Within ML-r²SCAN, NiSe (P4₂/mnm, No. 136) is found to have an interband ε2 (2 eV) of 11.
Cs2Ba2Te5As2 (Cc) was studied in ML-DD-r2SCANH with spin-orbit coupling, where its excess of the least direct gap over the band gap by DD-r2SCANH equals 0.04 eV.
CsAsSnTe₃ (R3m, No. 160) was studied in ML-HSE06, where its predicted least direct gap with spin-orbit coupling equals 0.8 eV.
Within ML-r2SCAN+rVV10, P-3m1 ZrS2(0001) on Fm-3m K2Se(110) is found to have an interface dipole of 1.4 eV.
Cu₃CoAl₂Y₃₂P₆ (Pmm2, No. 25) was studied in ML-r²SCAN, where its elastic constant (C33) equals 97 GPa.
Within ML-r2SCAN+rVV10, Cd₄ScSb₂ (R-3m, No. 166) is found to have a permittivity at 633 nm (ε2) of 24.
Ga2FeWS2 (Pna21) was studied in ML-r2SCAN+rVV10, where its vibrational free energy (298 K) equals -7 meV/atom.
Within ML-r²SCAN, Fe12Pd4N3 (Im-3m) is found to have a resistivity times mean free path of 19 ×10⁻¹⁶ Ω m².
Hydrogen in an interstitial position (Hᵢ) in AlCu₂BSe₄ (I-4, No. 82) (under the most favorable growth conditions for the defect) was studied in ML-r2SCAN with HSE06 band edges (remark: further charges may be stable), where its formation energy with Fermi level at valence band top (charge -1) equals 2.6 eV.
BiMg₂CaN (P3m1, No. 156) was studied in ML-r2SCAN+rVV10 and r2SCAN, where its largest thickness coupling k2 equals 0.8 %.
NbCrSeS (P3m1, No. 156) was studied in ML-r²SCAN, where its lowest plasmon equals 21 eV.
Within ML-r²SCAN, Pd3Cu3Au2 (Pmmm) is found to have a rms Fermi velocity of 8 ×10⁵ m/s.
Ta4ZnSi3 (Pmmm) was studied in ML-r²SCAN, where its interband ε2 (0.75 eV) equals 44.
Sr₂MgAs₂ (P-3m1, No. 164) (T/K = 300) was studied in ML-r2SCAN+rVV10, where its frequency below which heat is carried (90%) equals 120 cm-1.
Within ML-r²SCAN, Ga₄Pd₄Sr₃ (I-43m, No. 217) is found to have a Poisson ratio of 0.33.
Within ML-r²SCAN, IrSrO₃ (P6₃mc, No. 186) is found to have a lowest plasma frequency of 0.6 eV.